# Predictions of a model fitted to DFT for materials that may not exist (not first-principles results)

* AgNbO3/K0.5Na0.5Ta0.25Nb0.75O3 heterojunction, coherently strained to (001)-oriented KNbO3: an ML model of a dielectric-dependent hybrid with spin–orbit coupling (remark: this method failed a lab check) valence band discontinuity ΔEv (positive if higher in AgNbO3) 0.7 eV
* Ti3Pt4As4 (I-42m), S on Ti's site: ML-r2SCAN+rVV10 with HSE06 band edges (remark: further charges may be stable) trap level Et − Ev (1+/0) 0.6 eV
* orthorhombic Mn2Ca2RaBaTe3S3 (Cmcm), temperature: 300: ML-r2SCAN+rVV10 mean κ_lat at 300 K with no phonon–isotope scattering (r2SCAN phonon BTE) 1.3 W/m-K
* InAlAs (In fraction 0.875)/ZnTe heterojunction, coherently strained to (001)-oriented InP: ML-HSE06 with spin–orbit coupling (remark: this method failed a lab check) conduction band discontinuity ΔEc (positive if higher in ZnTe) 1.4 eV
* Y5Ge3/AlN(10-10) interface: ML-r2SCAN with HSE06 band edges (remark: this method failed a lab check) Schottky barrier Φn 2.3 eV
* cubic La(111) on orthorhombic ScAlN2(110) [wurtzite (10-10)], coincidence cell 2: ML-r2SCAN+rVV10 (remark: this method failed a lab check) ideal work of separation (W_sep) 2.0 J/m^2
* monoclinic Sn4Ge4Rh6S25 (Cc): an ML model of an optimally tuned hybrid with spin-orbit coupling predicted VBM–CBM gap 1.9 eV
* NiBi2 on In2AsP(001): ML-r2SCAN with HSE06 band edges (remark: this method failed a lab check) Schottky barrier Φn 0.0 eV
* tetragonal Cd2HgBaS4 (I-42m), (101) slab, from the bulk band edges: ML-hybrid DFT (HSE06) valence band maximum below the vacuum level 5.5 eV
* tetragonal rubidium indium selenide (P41212), (001) slab: ML-r2SCAN+rVV10 valence band maximum below the vacuum level 4.9 eV
* C6H10N4 (P21/c), (010) surface: ML-DFT (r2SCAN) valence band maximum below the vacuum level 5.0 eV
* amorphous Nb0.6Ge0.4O2.3 on monolayer MoS2: ML-r2SCAN with hybrid band edges (remark: a learned potential made the glass; this method failed a lab check) electron tunneling barrier 0.7 eV